README: all listed values are machine-learned estimates of what the stated method would give and should not be cited as calculations or measurements. Some random noise has been added.

For P substituting for Si in the first coordination shell of a single Ag interstitial in SiGe (F-43m) (remark: all defects neutral), we find the ML-HSE06 defect-pair binding energy to be 0.17 eV.
As for Zr occupying one Ti site immediately neighbouring Cl on the O sublattice in TiO2 (I41/amd), the pair dissociation energy (energy needed to split the neutral pair into isolated neutral defects) with ML-HSE06 comes out at 0.8 eV.
If you need the best-site segregation energy for Sc at an interstitial site at an interface site in the BeAu/Si(111) stack (remark: an idealized interface), ML-r2SCAN gives -1.7 eV.
The value we adopt for the ML-HSE06 pair binding energy (neutral charge states, negative if unbound) of Mo at an interstitial site and Cl on the O sublattice on neighbouring sites in quartz-type GeO2 is -0.87 eV.
Turning to a pair of adjacent defects in GaAs (F-43m) comprising the N-on-As substitution and the Hf interstitial, the ML-HSE06 complex binding energy (sum of the two neutral formation energies minus that of the neutral pair) amounts to 1.3 eV.
The ML-r2SCAN+rVV10 number for the relaxed work of separation (cost per unit area of detaching the film, with the impurity on the more favourable face) of Sc(0001) in contact with TaN-ended TaN(0001) (ε-TaN structure) across an interface containing O at a dose of 4.3e14 cm^-2 (remark: this method has passed no lab check, and failed one on pairs that react) is 5.04 J/m2.
Property: work of separation; system: Rh(111) bonded to PtCoO2(01-12) (delafossite structure) with F at an areal density of 2.9 nm^-2 in between (remark: not checked against measurements); ML-r2SCAN value: 1.8 J/m².
The table lists the ML-HSE06 binding energy (energy released when two neutral defects form a neutral pair) for a defect pair in silicon with Zn at an interstitial site next to the As-on-Si substitution as 0.5 eV.
The entry for a pair of adjacent defects in SiGe, ordered as zinc blende (the real alloy is random) comprising the Al interstitial and the Be-on-Ge substitution (remark: all defects neutral) records the ML-HSE06 pairwise binding energy as about 2.3 eV.
For the total binding energy (energy released on assembling the neutral cluster from isolated neutral defects) of a dopant-vacancy complex of composition In2Se2V in Ge, ML-HSE06 yields about 6.1 eV.
Density functional theory with ML-HSE06 puts the association energy (energy released on pairing, with all species neutral) for a complex of the Mg_B substitutional defect and the Si_B substitutional defect at nearest-neighbour separation in zinc-blende BAs at 2.16 eV.
Applied to a single Cl interstitial located at the Si(001)/Gd boundary (remark: an idealized interface), ML-r2SCAN gives the dopant segregation energy (best interface site relative to the semiconductor interior, negative if the interface is preferred) as -6.9 eV.
The short answer is that the ML-r2SCAN relaxed interfacial work of separation for the Al(111)/B-ended aluminium diboride-type TaB2(0001) stack with B at 0.67 monolayer coverage between the layers (remark: not checked against measurements) is 1.8 J/m2.
The binding energy (cost of moving the two defects far apart, all species neutral) obtained with ML-HSE06 for an interstitial Pd atom in the first coordination shell of the Cl-on-S substitution in bulk 2H-WS2 is 0.7 eV.
